| Formula | Symmetry | Functional | Electron band mass [m_e] |
|---|---|---|---|
| monoclinic barium indium zirconium fluoride (BaIn$_2$ZrF$_8$) | P2/m, #10 | ML-DFT (r2SCAN) | 0.83 |
| orthorhombic VI$_2$Br | Amm2, #38 | ML-r²SCAN+U+rVV10 | 6.7 |
| monoclinic ScCa$_2$NaSb$_2$N$_6$ | C2/m, #12 | ML-r²SCAN+rVV10 | 0.50 |
| orthorhombic strontium tin lead selenide (Sr$_4$SnPb$_3$Se$_8$) | Pmc2$_1$, #26 | ML-r²SCAN+rVV10 | 0.259 |
| monoclinic magnesium tin lead fluoride (Mg$_4$SnPb$_3$F$_{16}$) | C2, #5 | ML-r²SCAN+rVV10 | 1.35 |
| orthorhombic Be$_{14}$Ge$_3$P$_7$N$_{25}$ | Cmcm, #63 | ML-DFT (r2SCAN) | 0.70 |
| hexagonal potassium cadmium fluoride (K$_2$CdF$_6$) | P6$_3$mc, #186 | ML-r²SCAN+U | 9.0 |
| orthorhombic barium indium aluminum telluride (Ba$_2$InAlTe$_5$) | Cmc2$_1$, #36 | ML-r²SCAN+rVV10 | 0.36 |
| hexagonal WBi$_3$O$_6$I$_3$ | P6$_3$/m, #176 | ML-DFT (r2SCAN) | 0.63 |
| C-type ytterbium oxide | - | ML-DFT (r2SCAN) | 20.7 |
| monoclinic francium lanthanum fluoride (Fr$_3$LaF$_6$) | C2/m, #12 | ML-r²SCAN+U | 0.45 |
| rhombohedral lithium niobite | R3m, #160 | ML-DFT (r2SCAN) | 2.13 |